Cs12Cu5V6O24 (C2/m), O vacancy (v_{O}) diffusion, ion charge: -2, path: the easiest
functional: ML-HSE06 on a learned potential's paths
migration barrier: 0.70 eV

1L-MoSSe (S side down) contacted by MoSi2(110)
functional: ML-r²SCAN+rVV10 with HSE06 band edges
remark: this method failed a lab check
n-SBH: 0.38 eV

EuIn2Ga6Bi3O20 (P21/c), neutral O vacancy, O-rich
functional: ML-r²SCAN+rVV10
formation energy: 0.68 eV

a-GeSiTeSe (atomic ratio Ge:Si:Te:Se = 31:11:38:20)
functional: an ML model of a learned potential
density ρ: 4.66 g cm⁻³

a-GeSiTeSe (atomic ratio Ge:Si:Te:Se = 19:23:21:37)
functional: ML-r²SCAN+D3
remark: a learned potential made the glass
estimated energy gap excluding band tails: 1.57 eV

Ti6AgAu (Pm-3)
functional: ML-DFT (r2SCAN)
ΔE_f: -0.17 eV per atom

Re in contact with H-terminated diamond(111)
functional: ML-r²SCAN with HSE06 band edges
remark: this method failed a lab check
n-SBH: 4.74 eV

C (P63/mmc), dilute Ga solute
functional: ML-r²SCAN+rVV10
solution energy referenced to the solute's elemental chemical potential: 6.91 eV

InGaP2 (P-4m2), point defect P_{In}
functional: ML-hybrid DFT (HSE06)
remark: further charges may be stable
(+/0) donor level above the valence band: 1.13 eV

Mg2IrSb (P63/mmc)
functional: ML-DFT (r2SCAN)
ΔE_f: -0.43 eV per atom

Nb4Co5Ge4 (P-43m)
functional: ML-DFT (r2SCAN)
compression modulus: 194 GPa

As2O5(100) (P212121) grown on FeAs2(001) (Pnnm)
functional: ML-r²SCAN+rVV10 with HSE06 band edges
valence-band offset (As2O5 minus FeAs2): -2.88 eV